Surrogate-model predictions

rhombohedral perovskite LaCuO₃(112̄0)/body-centered cubic Nb(110) interface | estimated r2SCAN+rVV10 | ideal work of separation (W_sep) 5.93 J/m^2
L12 TmIn₃(111)/hexagonal K₃Bi(101̄0) interface | estimated r2SCAN+rVV10 (remark: this method failed a lab check: work of separation) | ideal work of separation (W_sep) 0.7 J/m^2
cubic LaZn(110)/hexagonal WC(101̄1) interface | estimated r2SCAN+rVV10 | ideal work of separation (W_sep) 3.11 J/m^2
cubic LaSn₃(100)/hexagonal Ta₂GaC(0001) interface | estimated r2SCAN+rVV10 | ideal work of separation (W_sep) 3.3 J/m^2
orthorhombic SrGa₂Te₄(110)/rhombohedral KYS₂(0001) interface | estimated r2SCAN+rVV10 | ideal work of separation (W_sep) 0.38 J/m^2
Pm-3m ScRh3(100) on P4/mmm FePt(100) | estimated r2SCAN+rVV10 | ideal work of separation (W_sep) 4.96 J/m^2
bcc Cr(110)/tetragonal Nb₃Si₂(110) interface | estimated r2SCAN+rVV10 | ideal work of separation (W_sep) 4.15 J/m^2
Fm-3m LaS(100) on Pnma SrIn2O4(100) | estimated r2SCAN+rVV10 (remark: this method failed a lab check: work of separation) | ideal work of separation (W_sep) 2.23 J/m^2
hexagonal WC(101̄0)/rutile-type IrO₂(101) interface | estimated r2SCAN+rVV10 | ideal work of separation (W_sep) 3.16 J/m^2
P63/mmc Zn(0001) on I4/mcm KN3(100) | estimated r2SCAN+rVV10 (remark: this method failed a lab check: work of separation) | ideal work of separation (W_sep) 0.38 J/m^2
P4mm PbTiO3(100) on P21/m HfSe3(001) | estimated r2SCAN+rVV10 | ideal work of separation (W_sep) 0.44 J/m^2
tetragonal Nb₃B₂(100)/TiO₂(110) [P4₂/mnm] interface | estimated r2SCAN+rVV10 (remark: this method failed a lab check: work of separation) | ideal work of separation (W_sep) 2.57 J/m^2
lithiophosphate-structured Li₃PO₄(010) with an In(101) overlayer | estimated r2SCAN+rVV10 (remark: this method failed a lab check: a work of adhesion's change between two substrates) | separation work 0.35 J/m^2
CuZn(110) on TaC(110) (rock salt structure) | estimated r2SCAN+rVV10 (remark: this method has passed no lab check, and failed one on pairs that react) | separation work 3.44 J/m^2
C2/m Pt3Si(10-1) on Pm-3m YbIn(100) | estimated r2SCAN+rVV10 | ideal work of separation (W_sep) 3.55 J/m^2
fluorite-structured CeO₂(110) with a Zr(0001) overlayer | estimated r2SCAN+rVV10 (remark: this method failed a lab check: a work of adhesion's change between two substrates) | separation work 3.64 J/m^2
tetragonal BaNb₄O₆(001)/cubic Tl₂PtCl₆(100) interface | estimated r2SCAN+rVV10 (remark: this method failed a lab check: work of separation) | ideal work of separation (W_sep) 0.71 J/m^2
cubic RuAl(100)/hexagonal CrSi₂(101̄0) interface | estimated r2SCAN+rVV10 (remark: this method failed a lab check: work of separation) | ideal work of separation (W_sep) 6.12 J/m^2
tetragonal CoPt(101)/trigonal Pd₃P₂S₈(0001) interface | estimated r2SCAN+rVV10 (remark: this method failed a lab check: work of separation) | ideal work of separation (W_sep) 1.15 J/m^2
tetragonal Cr₅B₃(112)/rhombohedral B₆P(011̄2) interface | estimated r2SCAN+rVV10 (remark: this method failed a lab check: work of separation) | ideal work of separation (W_sep) 3.92 J/m^2
I4/mcm Mo2B(001) on Pnma Co2Si(100) | estimated r2SCAN+rVV10 | ideal work of separation (W_sep) 5.39 J/m^2
tetragonal CuInSe₂(110)/trigonal La₂O₂Se(0001) interface | estimated r2SCAN+rVV10 | ideal work of separation (W_sep) 0.56 J/m^2
Cu(001) on Y2Si2O7(110) (thortveitite structure) | estimated r2SCAN+rVV10 (remark: this method failed a lab check: a work of adhesion's change between two substrates) | separation work 1.03 J/m^2
trigonal Ta₂C(011̄1)/tetragonal Ba₂ZrO₄(001) interface | estimated r2SCAN+rVV10 (remark: this method failed a lab check: work of separation) | ideal work of separation (W_sep) 1.13 J/m^2
Pm-3m VIr3(110) on Cmc21 Si2N2O(100) | estimated r2SCAN+rVV10 (remark: this method failed a lab check: work of separation) | ideal work of separation (W_sep) 3.35 J/m^2
L12 VRh₃(100)/cubic CuI(100) interface | estimated r2SCAN+rVV10 (remark: this method failed a lab check: work of separation) | ideal work of separation (W_sep) 2.04 J/m^2
β-SiB₃(110)/orthorhombic Ba₃P₄(010) interface | estimated r2SCAN+rVV10 | ideal work of separation (W_sep) 1.7 J/m^2
cubic TmMg(110)/CaF2-type NiSi₂(110) interface | estimated r2SCAN+rVV10 | ideal work of separation (W_sep) 3.38 J/m^2
body-centered cubic V(111)/L12 Ni₃Si(111) interface | estimated r2SCAN+rVV10 | ideal work of separation (W_sep) 4.31 J/m^2
tetragonal Ti₅Si₄(100)/cubic V₃Ge(111) interface | estimated r2SCAN+rVV10 | ideal work of separation (W_sep) 4.46 J/m^2
monoclinic ZrTe₃(001)/orthorhombic Ba₃P₄(110) interface | estimated r2SCAN+rVV10 (remark: this method failed a lab check: work of separation) | ideal work of separation (W_sep) 0.61 J/m^2
Fm-3m Li2Se(111) on P63/m Si3N4(10-10) | estimated r2SCAN+rVV10 | ideal work of separation (W_sep) 1.81 J/m^2